Rough figures, taken from calculations and perturbed at random

We ran approximate HSE06 hybrid DFT on the N_O–Al_Hf pair in monoclinic HfO₂ (space group P2₁/c) (remark: Al_Hf–N_O(+4) has rearranged away from the named sites) and found that its transition level above valence band (+4/+3) is 1.17 eV.